None of the values below was calculated or measured; each is a machine-learned estimate of what the named method would yield. Some random noise has been added.

[ML-estimated r2SCAN+rVV10] The interfacial work of separation for Ag(111) bonded to C40-type VSi2(11-21) with 1.9e14 atoms/cm² of Al in between (remark: this method has passed no lab check, and failed one on pairs that react) is 1.9 J/m2.
The ML-estimated r2SCAN+rVV10 value of the relaxed film-substrate work of separation for the Pd(111)/A-type sesquioxide-type La2O3(0001) interface with a sheet density of 9.4e14 B atoms per cm² (remark: this method failed a lab check: a work of adhesion's change between two substrates) is about 1.8 J/m².
Result for CrB-type VB(101) coated with Cu(111), with O at a coverage of 2/3 ML at the boundary (remark: not checked against measurements), ML-estimated r2SCAN level, relaxed work of adhesion: 0.4 J/m2.
In the case of Na(110) on Sn-ended Zr2SnC(0001) (211 MAX structure) with an amount of O equivalent to 2/3 ML where the two meet (remark: not checked against measurements), the relaxed separation work (lower of the values for leaving the impurity on the film or on the substrate) from ML-estimated r2SCAN is 0.7 J/m².
